Surrogate-model predictions

silicon-I, pair made of chlorine in an interstitial position and gold at a substitutional site by surrogate HSE -> E_bind for Au(Si)[−] + Cl(i)[+] -> (Au(Si)–Cl(i))[0] (positive = bound) 1.25 eV
2H-molybdenum disulfide in P63/mmc, No. 194, pair made of lanthanum replacing molybdenum and carbon replacing molybdenum by estimated HSE -> E_bind for C(Mo)[0] + La(Mo)[+] -> (C(Mo)–La(Mo))[+] (positive = bound) 1.61 eV
diamond-cubic germanium, pair made of lithium in an interstitial position and beryllium in an interstitial position by ML-estimated HSE -> E_bind for Be(i)[0] + Li(i)[+] -> (Be(i)–Li(i))[+] (positive = bound) 0.51 eV
HfSiO4 in I41/amd, Ga on Hf's site next to Mg on Hf's site by surrogate HSE -> E_bind for Ga(Hf)[0] + Mg(Hf)[+] -> (Ga(Hf)–Mg(Hf))[+] (positive = bound) 0.72 eV
θ-alumina in C2/m, No. 12, pair made of zirconium replacing aluminum and tungsten replacing aluminum by ML-predicted HSE -> E_bind for W(Al)[0] + Zr(Al)[0] -> (W(Al)–Zr(Al))[0] (positive = bound) 0.89 eV
wurtzite ZnO in P63mc, Ga on O's site next to S on O's site by ML-HSE -> E_bind for Ga(O)[−] + S(O)[0] -> (Ga(O)–S(O))[−] (positive = bound) 0.33 eV
rutile SnO2 in P42/mnm, interstitial Cr next to interstitial Ni by ML-estimated HSE -> E_bind for Cr(i)[2+] + Ni(i)[2+] -> (Cr(i)–Ni(i))[4+] (positive = bound) -1.16 eV
hafnium oxide in Pca21, No. 29, pair made of tellurium replacing oxygen and molybdenum replacing hafnium by ML-predicted HSE -> E_bind for neutral defects (positive = bound) 0.87 eV
antiferrodistortive strontium titanate, pair made of yttrium replacing titanium and arsenic replacing oxygen by surrogate HSE -> E_bind for Fermi level at the host's own trapped hole's level (positive = bound) 0.49 eV
zinc-blende cadmium telluride, pair made of bromine replacing tellurium and barium replacing cadmium by ML-estimated HSE -> E_bind for neutral defects (positive = bound) 0.35 eV
β-Ga2O3 in C2/m, Al on Ga's site next to W on Ga's site by estimated HSE -> E_bind for Al(Ga)[0] + W(Ga)[3+] -> (Al(Ga)–W(Ga))[3+] (positive = bound) -0.05 eV
sphalerite zinc selenide, pair made of scandium replacing zinc and chlorine replacing selenium by surrogate HSE -> E_bind for neutral defects (positive = bound) 0.08 eV